Approximate values: calculated results with some random noise added.

Going by approximate r²SCAN (VASP, relaxed), the segregation energy from the bulk for substitutional Al on Ge site 4 (2 Ni and 2 Ge neighbors) in layer 1 of the a-Ni0.50Ge0.50/Ge interface (sample 3) should be -0.3 eV.
Here the activation energy of diffusion for migration of the Re_{Ir}–Va_{Ir} pair in fcc iridium (Fm-3m) is given by approximate DFT-r2SCAN as about 5.77 eV.
The approximate DFT-HSE06 prediction for the top of the highest hop in which the guest moves of migration of the N_{O}–Va_{O} pair in wurtzite beryllium monoxide (P63mc, 1+ charge state) is about 1.6 eV.
Q: What is the approximate r²SCAN+rVV10 with HSE06 band edges electron barrier for trigonal Ge2Sb2Te5(0001) contacted by cubic TiC(100) (remark: this method failed a lab check: a barrier's change between two metals on one substrate)? A: 0.3 eV.
With the approximate DFT-r2SCAN functional, the segregation energy at the deepest site for S in the Co matrix (T = 700 K) works out to -1.59 eV.
In the case of Sn in place of Ge or Si at the interface of Si0.75Ge0.25 on Si(110) (0.6×10¹⁴ per cm²) (remark: the alloy is an ordered stand-in), the segregation energy (from the interior of Si0.75Ge0.25) from approximate DFT-r2SCAN is about 0.0 eV.
Using approximate DFT-r2SCAN, we find that the migration barrier (in all three dimensions) for Ni_{i} migration in zinc-blende gallium monoarsenide (F-43m, 1+ charge state, unpaired electrons: 1) is 0.11 eV.
System: Ta_{i} migration in diamond-cubic elemental silicon (Fd-3m, neutral charge state, unpaired electrons: 1) (remark: If the spin changes on the way, to 3 unpaired electrons, the barrier in r2SCAN could be as low as 2.43 eV; If the spin changes on the way, to 3 unpaired electrons, the barrier in HSE06 could be as low as 2.36 eV); functional: approximate DFT-HSE06; migration barrier (in all three dimensions): about 2.41 eV.
With approximate r²SCAN with HSE06 band edges, the electron barrier for Mg on Ge(110) is about 0.33 eV.
The predicted binding energy (positive if they attract) (between neutral defects) for the complex formed by interstitial H and a substitutional Sc impurity at the Al site in 2H-aluminium nitride, using approximate DFT-HSE06, is 0.97 eV.
System: the junction between AlP0.75As0.25 and Ga0.5625In0.4375P, strained to GaAs (001); functional: approximate HSE06 + SOC; electron barrier from the first layer into the second: about 0.48 eV.
As for Te_Ge or Te_Si at the Si0.75Ge0.25/Si(110) interface (1.19×10¹⁴/cm²) (remark: the alloy is an ordered stand-in), the segregation energy (from the interior of Si) with approximate DFT-r2SCAN comes out at -0.1 eV.
What does approximate DFT-HSE06 give for the transition level above valence band (0/-1) of the complex formed by a substitutional Ge impurity at the Si site and a substitutional Al impurity at the Si site in alpha-quartz silicon(IV) oxide (P3221)? 1.0 eV.
